Estimates, from a fitted model

For each compound: ML-estimated relative permittivity; ML-estimated volume per atom [Å³ per atom]
yttrium(III) selenide, 14.2 28
BaTi(PO4)2, 13.1 13.8
DyFO, 12.2 13.2
Mg2Nd3Sb2.2Ta0.8O14, 17.7 12.5
Sm2CoTiO6, 24.4 11.8
Ga3Ag3H8O10, 8.5 10.1
Cd0.8Pb0.2F2, 11.5 13.7
Se3MgSb2O9 [P-3m1], 9.1 14.7
Ca3Sb2O6, 9.4 16.6
CaAu2F8, 4.73 15.2
rhombohedral NaBiTa2O6 [R3c, No. 161], 140 13.0
Ta2Cu4O9, 14.9 11.7
Ba2LuNbO6, 38.0 14.7
CoPbIr2O6, 17.1 11.7
Sn0.02TePb0.98, 403 33
NaGaS2O6, 7.4 12.9
K0.8Tl0.2I, 6.7 43
Ho3Te2K0.02Li2.98O12, 14.1 11.8
TmMgI3, 8.8 34
Eu2As2O7, 11.3 13.9
CaSnCO5, 15.3 12.1
antimony pentaselenide, 51 28
CdH2, 13.5 12.4
Pb0.9Mg0.1TiO3, 95 12.8